These calculated values have been blurred a little, so none is exact.

The predicted metastable (3−/4−) level's depth below the conduction band minimum for a nearest-neighbor Ge_Si–Mg_Si pair in beta-silicon nitride (remark: Ge_Si–Mg_Si(-4) has rearranged away from the named sites; some electrons of Ge_Si–Mg_Si(-4) may be the host's own; Ge_Si–Mg_Si(-4) may not be converged), using approximate HSE06, is about 1.35 eV.
For the valence band offset (film relative to the substrate) of Fdd2 Sr3As4(010) on Fd-3m Si(100), approximate r2SCAN+rVV10 with HSE06 band edges yields 0.12 eV.
Based on approximate r²SCAN, the maximum saddle-point energy of jumps in which the solute moves for W migration by the vacancy mechanism in NiSi (Pnma, orthorhombic, on Ni's site, paired with a vacancy of Ni) is estimated at 2.6 eV.
With the approximate HSE06 functional, the binding energy of the complex (energy released on pairing) for neutral defects for a nearest-neighbor Si_Hf–Si_Hf pair in zircon-type hafnium orthosilicate works out to about 1.36 eV.
The valence band offset (first layer relative to the second layer) obtained with approximate dielectric-dependent hybrid + SOC for LaInO3/SrZrO3 on LaInO3(001) is about 0.91 eV.
For the three-dimensional migration energy of V_Ta-mediated Re_Ta diffusion in rock-salt tantalum monocarbide (remark: The lowest form has the vacancy as far from the guest as the definition allows, so they may repel, and be kept together only by the definition), approximate r²SCAN yields 4.79 eV.
In the approximate HSE06 description of As on Si's site next to Ga on Si's site in α-quartz SiO2 (P3221), the metastable (−/2−) level relative to the valence band maximum is 4.93 eV.
The approximate r²SCAN functional places the three-dimensional migration energy for Ar migration by the interstitial mechanism in BeO (P63mc, wurtzite, charge 0) at about 1.13 eV.
At the approximate r²SCAN level, the (−/2−) level relative to the valence band maximum for a nearest-neighbor Nb_Zr–Sr_Zr pair in monoclinic zirconium oxide is about 3.43 eV.
The entry for V_B-mediated Ga_B diffusion in zinc-blende boron arsenide (-3 charge state) (remark: The r2SCAN search in 216 sites also met a path whose top is at only about 3.4 eV) records the approximate HSE06 three-dimensional migration energy as about 4.1 eV.
Based on approximate r²SCAN, the segregation energy per point defect for a (11-23) grain boundary in Ru with interstitial C at site 2 is estimated at about -1.39 eV.
The approximate r²SCAN result for the maximum saddle-point energy of jumps in which the solute moves of V_P-mediated S_P diffusion in zinc-blende gallium(III) phosphide (+2 charge state) (remark: The guest and the vacancy have formal charges of one sign, so they may repel, and be kept together only by the definition) is about 1.86 eV.
